Estimates, from a fitted model

For each compound: ML-estimated thermal conductivity [W/(m K)]; ML-estimated polycrystalline Young's modulus [GPa]; ML-estimated enthalpy of formation [eV per atom]
RbFe3Se2O6F6 | 2.12 62 -1.9
Rb<sub>3</sub>DyTm<sub>2</sub>Te<sub>6</sub> (rubidium dysprosium thulium telluride) (C2/m) | 1.18 44 -1.5
Yb<sub>2</sub>Si<sub>5</sub>O<sub>13</sub> | 5.3 150 -3.4
R-3 ScGeTe<sub>3</sub> | 1.60 44 -0.74
LaEr<sub>3</sub>S<sub>6</sub> (lanthanum erbium sulfide) | 1.51 90 -2.4
EuCd<sub>2</sub>I<sub>6</sub> (europium cadmium iodide) | 0.67 20 -1.1
intermetallic ScBiRh | 6.6 120 -0.78
KDySe<sub>0.2</sub>S<sub>1.8</sub> | 2.53 72 -2.1
Li0.89Ag0.11InSe2 | 2.27 43 -0.9
intermetallic WBi<sub>3</sub> | 3.00 62 0.20
ZnGa<sub>2</sub>N<sub>0.5</sub>O<sub>3.5</sub> | 6.6 150 -1.9
Ca<sub>0.5</sub>Sr<sub>0.5</sub>F<sub>2</sub> (calcium strontium fluoride) | 4.36 90 -4.2
CrAs<sub>2</sub> (chromium arsenide) | 6.4 200 -0.22
Rb<sub>2</sub>S<sub>0.9</sub>O<sub>0.1</sub> | 1.07 21 -1.2
AgScS<sub>2</sub> (silver scandium sulfide) | 1.37 71 -1.4
LiYSe<sub>2</sub> (lithium yttrium selenide) | 2.56 65 -1.9
YbMg<sub>2</sub>N<sub>2</sub> (ytterbium magnesium nitride) | 7.7 220 -1.2
Fm-3m Nd<sub>3</sub>NO<sub>7</sub> | 1.42 130 -2.8
La<sub>2</sub>Ta<sub>6</sub>AlN<sub>13</sub> (lanthanum tantalum aluminum nitride) | 3.51 290 -1.3
Sn<sub>2</sub>MoS<sub>5</sub> (tin molybdenum sulfide) | 1.81 53 -0.62
AgLuW<sub>2</sub>S<sub>8</sub> | 2.33 53 -0.8
intermetallic LiZn<sub>0.08</sub>Mg<sub>0.92</sub>Bi | 3.72 56 -0.50
Mn<sub>3</sub>Si<sub>2</sub>S<sub>6</sub> | 2.93 61 -0.9
Co<sub>2</sub>Se<sub>3</sub> (cobalt selenide) | 2.59 120 -0.37
CdFe<sub>2</sub>Se<sub>4</sub> (cadmium iron selenide) | 2.83 39 -0.45
KAs2Ni2 | 12.2 49 -0.43
V<sub>0.97</sub>Ge<sub>0.03</sub>O<sub>2</sub> | 3.27 190 -2.5
Li<sub>2</sub>Hf<sub>3</sub>OF<sub>12</sub> | 2.34 100 -3.9
CeFe4Nb5As15 | 2.76 210 -0.56
P<sub>0.89</sub>Sn<sub>0.11</sub> | 3.83 69 -0.07
P6<sub>3</sub>mc Al<sub>0.48</sub>B<sub>0.52</sub>N | 61 460 -1.4
AgSb<sub>5</sub>S<sub>8</sub> | 0.92 37 -0.27